# Approximate values from a learned model for real and hypothetical materials

We ran ML-r2SCAN+rVV10 on amorphous C87Mo13 at 2.332 g/cm³ (remark: a learned potential made the glass) and found that its energy of formation from the elements is 0.52 eV/atom. We ran ML-r2SCAN+rVV10 on melt-quenched amorphous lanthanum gallium oxide (Ga/(La+Ga) = 0.2) (remark: a learned potential made the glass) and found that its energy of formation from the elements is -3.38 eV/atom.